Learned estimates of DFT results for materials that may not exist

compound	functional	remark	n-type Schottky barrier [eV]
I41/amd Sn(100) on Fm-3m KBr(100)	ML-r2SCAN+rVV10 with HSE06 band edges	this method failed a lab check	2.70
yttrium diboride (10-10)/Ba4Ta2O9(10-10) interface, lattice match 2	ML-r2SCAN+rVV10 with HSE06 band edges	this method failed a lab check	2.16
Pd3Sn(100)/AlGaN2(100) [wurtzite (11-20)] interface	ML-r2SCAN+rVV10 with HSE06 band edges	this method failed a lab check	2.39
Ir4Si5(001)/aluminum nitride (10-10) interface	ML-r2SCAN+rVV10 with HSE06 band edges	this method failed a lab check	2.56
Ti8C5(01-12)/Ga2AsP(100) [zincblende (110)] interface	ML-r2SCAN+rVV10 with HSE06 band edges	this method failed a lab check	0.83
niobium(110)/YCuS2(100) interface	ML-r2SCAN+rVV10 with HSE06 band edges	this method failed a lab check	0.65
niobium arsenide (103)/platinum dioxide (110) interface	ML-r2SCAN+rVV10 with HSE06 band edges	this method failed a lab check	0.87
NdCd(110)/dicopper tin trisulfide (010) interface	ML-r2SCAN+rVV10 with HSE06 band edges	this method failed a lab check; 4f levels left out	-0.18